Approximate values from a learned model for known or invented materials (not first-principles results)

We ran ML-r²SCAN+rVV10 on potassium rubidium titanium telluride (KRbTiTe3) in C2/m and found that its cohesive energy per atom with spin-orbit coupling (SOC) is 3.32 eV/atom.
We ran ML-r²SCAN+rVV10 on barium mercury zinc selenide (BaHg2Zn2Se5) in I-4m2 and found that its cohesive energy per atom with spin-orbit coupling (SOC) is 2.87 eV/atom.
When Ge1 N8 Sn3 Sr4 in R-3m is calculated with ML-r²SCAN, the cohesive energy per atom with spin-orbit coupling (SOC) is 4.10 eV/atom.
We ran ML-r²SCAN on HfZr3Pt4Au2 in I-42m and found that its cohesive energy per atom with spin-orbit coupling (SOC) is 6.03 eV/atom.
We ran ML-r²SCAN on intermetallic Hf2V31Ir4Rh6 in P1 and found that its cohesive energy per atom with spin-orbit coupling (SOC) is 5.36 eV/atom.
We ran ML-r²SCAN on intermetallic Sr2MnPt3Sc4 in P-4m2 and found that its cohesive energy per atom with spin-orbit coupling (SOC) is 4.69 eV/atom.
When cerium platinum boride (CePt2B) in I212121 is calculated with ML-r²SCAN, the cohesive energy per atom with spin-orbit coupling (SOC) is 6.06 eV/atom.
When intermetallic Hf7TiSn8 in P-3 is calculated with ML-r²SCAN, the cohesive energy per atom with spin-orbit coupling (SOC) is 4.79 eV/atom.
When intermetallic La6Ir2Sn7 in Cm is calculated with ML-r²SCAN, the cohesive energy per atom with spin-orbit coupling (SOC) is 4.65 eV/atom.
We ran ML-r²SCAN on Ge3 P1 Zr5 in Pmn21 and found that its cohesive energy per atom with spin-orbit coupling (SOC) is 5.82 eV/atom.
We ran ML-r²SCAN on La2Ir3ZnP4 in P-4m2 and found that its cohesive energy per atom with spin-orbit coupling (SOC) is 5.26 eV/atom.
When C1 Ca1 F1 K1 O3 in P-6m2 is calculated with ML-r²SCAN+rVV10, the cohesive energy per atom with spin-orbit coupling (SOC) is 5.55 eV/atom.
When Ca1 Ge1 Ir2 Rh1 Sn1 Zr1 in I-4m2 is calculated with ML-r²SCAN, the cohesive energy per atom with spin-orbit coupling (SOC) is 5.41 eV/atom.
We ran ML-r²SCAN on Al7 Ga1 Rh8 Ta6 Zr42 in I4/mmm and found that its cohesive energy per atom with spin-orbit coupling (SOC) is 5.82 eV/atom.
We ran ML-r²SCAN on C1 Hf1 La1 S1 in P63mc and found that its cohesive energy per atom with spin-orbit coupling (SOC) is 6.49 eV/atom.
We ran ML-r²SCAN on I1 K3 O6 Rb2 in C2/m and found that its cohesive energy per atom with spin-orbit coupling (SOC) is 3.20 eV/atom.